Learned estimates of DFT results (not calculations).

Calculations on hexagonal Zr(0001) on orthorhombic Ag2SeO4(001) with ML-r2SCAN+rVV10 with HSE06 band edges (remark: this method failed a lab check) yield an electron barrier of 0.07 eV.
Calculations on amorphous GaGeSeS (atomic ratio Ga:Ge:Se:S = 12:5:59:24) with ML-hybrid DFT (HSE06) (remark: a learned potential made the glass) yield a predicted gap without tail states of 2.04 eV.
With ML-HSE06 with spin–orbit coupling, we obtain for In0.1875Ga0.8125As0.1875P0.8125/Al0.625Ga0.375As0.6875P0.3125 on GaAs(001) (remark: this method failed a lab check) a hole barrier from the first layer into the second of 0.15 eV.
Calculations on C7Re2Sc5 in Cmmm, orthorhombic with ML-r2SCAN+rVV10 yield a formation energy of -0.57 eV/atom.